Predictions of a model fitted to DFT for possibly hypothetical materials:

[ML-HSE] Bi2SO2 in R-3m, (0001) slab, from the bulk band edges: ionization energy = 6.17 eV
[ML-r²SCAN] H2La2PdPt3O8 in Pmm2: shear modulus = 52 GPa
[ML-r²SCAN] Sn in Cu at 400 K: free energy of segregation to grain boundaries = -0.63 eV
[ML-r2SCAN and HSE06] ZrInSbO6 in P42nm: static dielectric constant = 14.9
[ML-r2SCAN+rVV10] MoMgP2 in I-42d, (0 0 1) slab: surface energy = 1.18 J/m2
[ML-HSE] ZnHg2O3 in P21/c: predicted band gap = 2.12 eV
[ML-r²SCAN] Mn4La12Sb4Se21S7 in P63: formation energy = -1.75 eV/atom
[ML-r2SCAN+rVV10] a-Ga–P–Te (10 at.% Ga, 30 at.% P and 60 at.% Te) (remark: a learned potential made the glass): formation energy = 0.06 eV/atom